K2STe3 (space group P-1) / ML-r²SCAN+rVV10 / compressional wave velocity 2.65 km s⁻¹
Ge2OS (space group P21/m) / ML-r²SCAN+rVV10 / compressional wave velocity 3.59 km s⁻¹
CaSi4Y2Zn4 (space group Immm) / ML-r2SCAN / compressional wave velocity 5.86 km s⁻¹
GeNiO4 (space group P21/c) / ML-r²SCAN+U / compressional wave velocity 7.82 km s⁻¹
As12K4Si7Sn (space group P-4m2) / ML-r2SCAN / compressional wave velocity 4.19 km s⁻¹
HfIn31Sb32 (space group P-43m) / ML-r²SCAN+rVV10 / compressional wave velocity 3.56 km s⁻¹
ScRhPdGa (space group I-4m2) / ML-r2SCAN / compressional wave velocity 5.30 km s⁻¹
NiPd5 (space group Pmmn) / ML-r2SCAN / compressional wave velocity 4.74 km s⁻¹
Cu3RhS2Se6Sn2Y2 (space group C2221) / ML-r2SCAN / compressional wave velocity 4.19 km s⁻¹
Ni12Pt7 (space group Pbam) / ML-r2SCAN / compressional wave velocity 4.86 km s⁻¹
CrO12P4Zn (space group C2/c) / ML-r²SCAN+U / compressional wave velocity 5.75 km s⁻¹
Mg3MnRh4 (space group I4/mmm) / ML-r2SCAN / compressional wave velocity 5.64 km s⁻¹
Sr5As2Te2S6 (space group P-3m1) / ML-r²SCAN+rVV10 / compressional wave velocity 4.13 km s⁻¹
CoUAs6 (space group C2/m) / ML-r2SCAN / compressional wave velocity 4.69 km s⁻¹
LiSn4Te5 (space group C2/m) / ML-r²SCAN+rVV10 / compressional wave velocity 3.37 km s⁻¹
Al2GaLaN4 (space group Cmcm) / ML-r2SCAN / compressional wave velocity 7.55 km s⁻¹